Crystal; Symmetry; Functional; Result
BeB2O4; Pc; ML-r²SCAN; ε_s 6.4
Ag2PdSc; Cmcm; ML-r²SCAN; enthalpy of formation -0.4 eV/atom